Rough figures, taken from calculations and perturbed at random.

What does approximate r2SCAN give for the highest saddle-point energy for solute jumps of Si migration by the vacancy mechanism in In2O3 (Ia-3, bixbyite, on In's site, paired with a vacancy of In, charge -2)? 1.8 eV.
The table lists the approximate HSE06 pair binding energy (neutral defects, energy cost of separating the pair) for an Al dopant on a Hf site neighboring a Mg dopant on a Hf site (Al_Hf–Mg_Hf) in monoclinic HfO2 (P21/c) (remark: the host may rearrange around Al_Hf–Mg_Hf(0)) as 1.38 eV.
At the approximate r2SCAN+rVV10 with HSE06 band edges level, the conduction band offset ΔE_c (positive if lower in PtSTe) for WSeTe on PtSTe is 0.33 eV.
The entry for Zr solute in Pt at 850 K records the approximate r2SCAN lowest site segregation energy ΔE_seg as -0.2 eV.
We report the approximate r2SCAN+rVV10 with HSE06 band edges E_c − E_F at the interface for LaSn3(100)/Cu3TaS4(100) (remark: this method failed a lab check: a barrier's change between two metals on one substrate) as about 0.65 eV.
According to approximate r2SCAN, the activation energy of the diffusion coefficient for Ru migration by the vacancy mechanism in Ni (Fm-3m, fcc, on Ni's site, paired with a vacancy of Ni) equals 2.62 eV.
In approximate HSE06+SOC, the valence band offset ΔE_v (positive if lower in In0.9375Al0.0625As) associated with the AlAsSb (68.75% Sb)/InAlAs (93.75% In) interface on a (001) InAs0.5P0.5 substrate is about -0.22 eV.
System: Ca3Ti2O7(110) on triclinic HfZrO4(001) [baddeleyite (001)]; functional: approximate r2SCAN+rVV10; W_sep: 2.42 J m⁻².
For the grain boundary segregation free energy of Au solute in Ir at 800 K, approximate r2SCAN yields -0.3 eV.
At the approximate PBE0 level, the pair binding energy ((Si_Hf-Y_Hf)^1+ from Si_Hf^2+ + Y_Hf^1-, energy cost of separating the pair) for a Si-on-Hf antisite defect neighboring an Y dopant on a Hf site (Si_Hf–Y_Hf) in tetragonal HfSiO4 (I41/amd) (remark: the host may rearrange around Si_Hf–Y_Hf(+1); the host may rearrange around Si_Hf(+2)) is about 0.6 eV.
For a Be dopant on an Al site neighboring a Mg dopant on an Al site (Be_Al–Mg_Al) in wurtzite AlN (P63mc), we find the approximate HSE06 double acceptor level (1−/2−) below E_c to be about 4.20 eV.
Approximate HSE06 predicts the ΔE_seg (GaAs bulk → interface) for Be_Al or Be_Ga at the Al0.25Ga0.75As/GaAs(001) interface (sheet concentration of 1.56×10¹⁴ atoms/cm²) to be 0.09 eV.
The short answer is that the approximate PBE0 transition level (2+/0) above E_v for C on O's site next to In on Hf's site in monoclinic HfO2 (P21/c) (remark: the host may rearrange around C_O–In_Hf(+2)) is about 4.02 eV.
In this work, the energy of vacancy formation for Zr migration by the vacancy mechanism in Ni (Fm-3m, fcc, on Ni's site, paired with a vacancy of Ni) at the approximate r2SCAN level is about 1.3 eV.
Turning to C_As or C_P at the In0.5Al0.5As/InP(001) interface (sheet concentration of 1.43×10¹⁴ atoms/cm²), the approximate r2SCAN ΔE_seg (In0.5Al0.5As bulk → interface) amounts to about 0.2 eV.
Note that the approximate HSE06 metastable donor level (1+/0) below E_c for Zn on In's site next to a vacancy of P in zinc-blende InP (F-43m) is about 1.3 eV.
The conduction band offset ΔE_c (positive if lower in In0.375Al0.625P) for In0.375Al0.625P/In0.1875Al0.8125As0.5625P0.4375 on GaAs(001), according to approximate HSE06+SOC, is about 0.02 eV.
Here the energy for As-site substitution in the seventh GaAs atomic plane with respect to the main interfacial site for Sb incorporated on the As sublattice at the Al0.5Ga0.5As-on-GaAs(001) interface (sheet concentration of 1.56×10¹⁴ atoms/cm²) is given by approximate r2SCAN as about -0.01 eV.
